formula, symmetry, system, theory, remark, result
amorphous La20Sb4Se61Lu15, -, -, ML-r2SCAN with HSE06's shift, a learned potential made the glass; this method failed a lab check, estimated Tauc band gap 2.14 eV
Al5Mn, "I4/mcm, No. 140", "Mn–Al antisite pair, charge: 0", ML-r2SCAN meta-GGA, -, close anti-site pair energy 0.74 eV
ScAgTe2, "P-3m1, No. 164", -, "ML-r2SCAN+rVV10, quasi-harmonic to first order", -, average linear CTE at 300 K (r2SCAN) 18.8 10⁻⁶/K
Zr2OsPdSb2, I-42d, (101) surface, ML-r2SCAN meta-GGA, -, ionization potential (IP) 4.08 eV
ZnS(110) covered by ScGa, -, -, ML-r2SCAN with HSE06 band edges, this method failed a lab check, n-type SBH 0.92 eV
Li2CoO6Ni, "C2/m, No. 12", (201) facet, ML-r2SCAN meta-GGA, -, ionization potential (IP) 6.26 eV
Zr2CO2, "R-3m, No. 166", (10-11) facet, ML-r2SCAN meta-GGA, -, surface energy 1.26 J/m²
AgLaOSe, "P4/nmm, No. 129", -, ML-r2SCAN meta-GGA, -, "average lattice thermal conductivity κ_L at 300 K without isotope scattering (Boltzmann transport equation, r2SCAN) 1.65 W m⁻¹ K⁻¹"
KBH4, P42/nmc, (001) surface, ML-r2SCAN meta-GGA, -, ionization potential (IP) 6.93 eV
Pd3PtSr, "I4mm, No. 107", (101) facet, ML-r2SCAN meta-GGA, -, surface energy 1.31 J/m²
"InxGa1−xAs (x = 0.75)/In0.625Al0.1875Ga0.1875As0.875Sb0.125 heterojunction, strained to GaSb (110)", -, -, ML-HSE06 with spin–orbit coupling, this method failed a lab check, E_v(In0.75Ga0.25As) - E_v(In0.625Al0.1875Ga0.1875As0.875Sb0.125) -0.03 eV
Pt2Si on CdTe(001), -, -, ML-r2SCAN meta-GGA, -, γ_int 0.96 J/m²
SmMgCd, P-62m, (30-31) surface, ML-r2SCAN meta-GGA, -, workfunction 3.44 eV
"Si1−xGex (x = 0.71875)/Ge1−xSnx (x = 0.125) heterojunction, strained to Ge (001)", -, -, ML-HSE06 with spin–orbit coupling, this method failed a lab check, E_v(Si0.28125Ge0.71875) - E_v(Ge0.875Sn0.125) -0.43 eV
La4SbAs2F, Cmm2, -, ML-r2SCAN+rVV10, -, enthalpy of formation -2.00 eV/atom
La3TlO6, "R-3, No. 148", -, ML-r2SCAN meta-GGA, -, m_e* 0.70 m₀
Fe2TlAsSe3, Cm, at 300 K, ML-r2SCAN+rVV10, -, monoisotopic lattice thermal conductivity 0.82 W m⁻¹ K⁻¹
GaInBa2S5, "Cmc2_1, No. 36", -, ML-r2SCAN+rVV10, -, B_0 45.7 GPa
NaCrTe2, P63mc, "Na and Cr on each other's sites, charge: 0", ML-r2SCAN+rVV10, -, close anti-site pair energy 1.66 eV
AuLaSrS3, "Cmcm, No. 63", -, ML-r2SCAN+rVV10, without LO-TO splitting, highest-frequency Γ mode without LO–TO splitting 284 cm⁻¹
Ag4Lu3RbGe3Te10, "Amm2, No. 38", -, ML-HSE06 hybrid DFT, -, estimated band gap E_g 0.90 eV
Li3TaO4, P2/c, "(010) surface, from the bulk band edges", ML-HSE06 hybrid DFT, -, ionization potential (IP) 7.54 eV
"InAs/HgxZn1−xSe (x = 0.125) heterojunction, strained to GaAs (001)", -, -, ML-HSE06 with spin–orbit coupling, this method failed a lab check, E_c(Hg0.125Zn0.875Se) - E_c(InAs) 0.53 eV
Al14Mn7Ca7Li7Ba2, "R3m, No. 160", (10-14) facet, ML-r2SCAN meta-GGA, -, workfunction 2.92 eV